Surrogate-model predictions

Within estimated r2SCAN+rVV10, a Na2PtO2(010) (Immm)/PbSe(100) (Fm-3m) junction is found to have a W_sep of 0.76 J/m^2.
Within estimated r2SCAN+rVV10, a HfB2(10-11) (P6/mmm)/CuInSe2(101) (I-42d) junction (remark: this method failed a lab check: work of separation) is found to have a W_sep of 1.64 J/m^2.
a ThOS(001) (P4/nmm)/Cu2ZnSnS4(001) (I-4) junction was studied in estimated r2SCAN+rVV10, where its W_sep equals 0.83 J/m^2.
a PdHg(111) (P4/mmm)/NbN(10-10) (P-6m2) junction was studied in estimated r2SCAN+rVV10, where its W_sep equals 1.57 J/m^2.